Rough figures, taken from calculations and perturbed at random

ZrSiO4 in I41/amd, S migration by the interstitial mechanism, zircon-type, charge +2 by approximate r²SCAN -> ΔEm ([0 0 1] direction) 1.4 eV
rutile titanium(IV) oxide, Mn hopping between interstitial positions, +3 charge state, unpaired electrons: 4 by approximate r²SCAN -> ΔEm ([0 0 1] direction) 0.6 eV
polar orthorhombic hafnium(IV) oxide, Be hopping between interstitial positions, +2 charge state by approximate r²SCAN -> ΔEm ([0 0 1] direction) 0.41 eV
BN in F-43m, Si migration by the interstitial mechanism, zinc-blende, charge +2 by approximate r²SCAN -> Em (3D) 4.58 eV
gallium(III) antimonide (GaSb), Pt hopping between interstitial positions, neutral by approximate HSE -> Em (3D) 0.83 eV
BeO in P63mc, Co migration by the interstitial mechanism, wurtzite, charge +1, unpaired electrons: 2 by approximate r²SCAN -> E_mig within the (0 0 1) plane 0.78 eV
zircon-type hafnium(IV) silicate, Sb hopping between interstitial positions, -1 charge state by approximate HSE -> ΔEm ([0 0 1] direction) 0.39 eV
W in Im-3m, vanadium migration by the vacancy mechanism, bcc, on W's site, paired with a vacancy of W by approximate r²SCAN -> Em (3D) 2.46 eV
zinc monoselenide (ZnSe), Fe hopping between interstitial positions, +1 charge state, unpaired electrons: 3 by approximate r²SCAN (remark: The search reached its limit of time before it had tried every likely hop, so a lower path is likelier than usual) -> Em (3D) 0.18 eV
gallium monoarsenide (GaAs), Be hopping between interstitial positions, +2 charge state by approximate r²SCAN -> Em (3D) 1.24 eV
hexagonal lanthanum sesquioxide, Br hopping between interstitial positions, +1 charge state by approximate HSE -> E_mig within the (0 0 1) plane 2.67 eV
monoclinic zirconium(IV) oxide, V(Zr)-mediated Sn(Zr) diffusion, -4 charge state by approximate r²SCAN -> ΔEm ([0 0 1] direction) 2.12 eV
zinc telluride (ZnTe), Mg hopping between interstitial positions, +2 charge state by approximate r²SCAN -> Em (3D) 0.54 eV
magnesium monoxide (MgO), Pd hopping between interstitial positions, +2 charge state by approximate r²SCAN -> Em (3D) 1.07 eV
tetragonal strontium titanium trioxide, Br hopping between interstitial positions, +1 charge state by approximate r²SCAN (remark: The lowest form's or the saddle's largest moves, in the smaller cell and then in HSE06, add up to over 0.8 Å, so HSE06's value is less sure) -> Em (3D) 1.07 eV
rutile germanium(IV) oxide, Na hopping between interstitial positions, +1 charge state by approximate r²SCAN -> ΔEm ([0 0 1] direction) 0.61 eV